Compound  Space group  Theory  Static dielectric constant κ
lithium cobaltate  #141  ML-r2SCAN meta-GGA  14.4
Mg2RuMoO6  #12  ML-r²SCAN+U and HSE06  21.7
LiAg3Bi20S32  #2  ML-r²SCAN and r²SCAN+rVV10  76
SeO3  P63  ML-HSE06 hybrid DFT  6.11
Ca2Mo3O8  #8  ML-r²SCAN+U  13.5
Ba5(BO3)3Br  C2221  ML-r2SCAN meta-GGA  12.1
HfO5  Cm  ML-r²SCAN and r²SCAN+rVV10  10.3
Bi8SiF6  #89  ML-r²SCAN0  19.2
CdFe2Te4  #4  ML-r2SCAN meta-GGA  13.5
K3YSc2S6  #5  ML-r²SCAN+rVV10  12.6
CsRbZnSn  #40  ML-r2SCAN meta-GGA  13.2
K3Sc3Te4S2  #146  ML-r²SCANh  15.7
Na3Te2Br  R-3c  ML-r²SCAN and r²SCAN+rVV10  9.1
tribarium diantimonide  #4  ML-r²SCAN and r²SCAN+rVV10  19.1
Cu2ZnHfTe4  #111  ML-r²SCAN and r²SCAN+rVV10  9.4
Li6Ac2AgP6  #29  ML-r²SCANh  16.9
RbFeP  #129  ML-r²SCAN and HSE06  11.5
CaZr(PO4)F  #15  ML-r2SCAN meta-GGA  16.5
Cs3P7  Cm  ML-r²SCANh  6.50
CsTh2As2P  #156  ML-r²SCAN and r²SCAN+rVV10  20.9
Y7InO12  #15  ML-r2SCAN meta-GGA  12.9
NaLi2YP2  #164  ML-r²SCAN+rVV10 and HSE06  21.0
SnMnTe2  #115  ML-r²SCAN+rVV10 and PBEsol+U  20.9
Al6O3(AsO4)4  #5  ML-r2SCAN meta-GGA  5.57